ML-HSE06 gives TlPb4O4F (No. 85) an electronic part of the relative permittivity (εel) of 5.10.

ML-r²SCAN+rVV10 with HSE06 band edges gives Tl(0001) on YF3(001) (β-YF3 structure) a Schottky barrier Φn of 3.84 eV.

ML-r2SCAN predicts that InIrSbO6 (P21/c) has a hole effective mass of 3.9 m0.

ML-r²SCAN+rVV10 predicts that rhombohedral MgTiO3(01-12)/cubic CdTe(110) (remark: this method failed a lab check) has a work of separation of 0.38 J m-2.

ML-r²SCANh gives Na3NbO4 (trisodium niobate) (No. 217) a formation energy from the elements of -2.44 eV/atom.

ML-r2SCAN gives Cs3Zn8Cd4B9S27 (No. 4) a formation energy from the elements of -0.81 eV/atom.

an ML model of a dielectric-dependent hybrid with spin–orbit coupling gives Sr0.5Pb0.5Zr0.75Hf0.25O3/PbTiO3 on Y0.5Bi0.5Sc0.75Lu0.25O3(001) (remark: this method failed a lab check) a valence band discontinuity ΔEv (positive if higher in Sr0.5Pb0.5Zr0.75Hf0.25O3) of -0.22 eV.

ML-r²SCAN+rVV10 predicts that the (100) facet of ZrSn2Se6 (No. 15) has an ionization potential (IP) of 5.96 eV.

ML-r2SCAN gives Ca4AlN (No. 63) an electrical resistivity at 300 K of 48 μΩ-cm.

ML-r²SCAN+rVV10 predicts that Rb4ZrTa2O10 (No. 2) has a predicted E_gap of 3.85 eV.

ML-HSE06 gives bischofite (MgCl2·6H2O) a predicted E_gap of 6.57 eV.

an ML model of a dielectric-dependent hybrid with spin–orbit coupling gives Ba0.5Pb0.5HfO3/Ba0.5Sr0.5Zr0.75Sn0.25O3 on SrZr0.5Sn0.5O3(001) (remark: this method failed a lab check) a conduction band discontinuity ΔEc (positive if higher in Ba0.5Sr0.5Zr0.75Sn0.25O3) of 0.88 eV.

ML-r²SCAN+rVV10 with HSE06 band edges predicts that ML WSSe (Se side down)/Sn(101) (remark: this method failed a lab check) has a Schottky barrier Φn of 1.10 eV.

ML-r²SCAN+rVV10 predicts that ML MoS2/Ta(110) has an unrelaxed work of separation W_sep of 2.43 J m-2.

ML-r²SCAN+rVV10 with HSE06 band edges gives Al(111) on LiGaO2(100) (β-NaFeO2 structure) a Schottky barrier Φn of 1.03 eV.

ML-r²SCAN+rVV10 gives the (101) facet of Ge3Rh6Se5S10 (No. 3) (from the bulk band edges) an ionization potential (IP) of 5.63 eV.

ML-r2SCAN predicts that amorphous B–C–H (45 at.% B, 39 at.% C and 16 at.% H, 2.203 g/cc) (remark: a learned potential made the glass) has a static relative permittivity of 11.9.

ML-r2SCAN predicts that LuZn3Bi8O19F (No. 14) has a me* of 2.34 m0.

ML-r²SCAN+rVV10 with HSE06 band edges gives the CrB-type TaB(001)/trigonal GeO2(10-10) interface (remark: this method failed a lab check) a Schottky barrier Φn of 1.02 eV.

ML-r2SCAN gives WN in contact with 6H-SiC(000-1) an areal energy density of the interface of -0.76 J m-2.

ML-r2SCAN predicts that the (100) facet of CrSi2 (chromium disilicide) (No. 123) has a work function of 4.46 eV.

ML-r2SCAN gives a neutral Nb vacancy in NbRhAl2 (Cmcm) (Nb-rich) a defect formation enthalpy ΔHf of 2.33 eV.

ML-HSE06 predicts that Sc4As2Se3 (No. 71) has a predicted E_gap of 0.13 eV.

ML-r²SCAN+U gives Na2V3O8 (No. 100) a me* of 12.6 m0.